Surrogate-model predictions

estimated r2SCAN+rVV10 predicts that the Cu2ZnSnS4(100) [I-4]/GdTaO4(001) [P2/c] interface has a work of separation W_sep of 0.89 J/m2.
estimated r2SCAN+rVV10 predicts that the NbN(100) [Fm-3m]/Ca3BiN(100) [Pm-3m] interface (remark: this method failed a lab check: work of separation) has a work of separation W_sep of 1.15 J/m2.
estimated r2SCAN+rVV10 predicts that the interface between Ba(110) and zircon-structured ZrSiO4(101) (remark: this method failed a lab check: a work of adhesion's change between two substrates) has a work of separation W_sep of 1.38 J/m2.
estimated r2SCAN+rVV10 predicts that the LaZn5(0001) [P6/mmm]/Ca4P2O(001) [I4/mmm] interface (remark: this method failed a lab check: work of separation) has a work of separation W_sep of 1.3 J/m2.